# Output of a DFT surrogate for materials that may not exist

K₂LiF₃ (Immm) | ML-r²SCAN shifted to the HSE06 gap | direct absorption edge (α = 1 μm⁻¹): 8.84 eV
Rb₁₆PdPt₇Br₁₆F₃₂ (P1) | ML-r²SCAN+rVV10 shifted to the HSE06 gap | direct absorption edge (α = 1 μm⁻¹): 2.58 eV
La₃InSb₄O₁₂ (R32) | ML-r²SCAN+rVV10 shifted to the HSE06 gap | direct absorption edge (α = 1 μm⁻¹): 3.72 eV
VAsO₄ (P1̄) | ML-r²SCAN shifted to the HSE06 gap | direct absorption edge (α = 1 μm⁻¹): 3.33 eV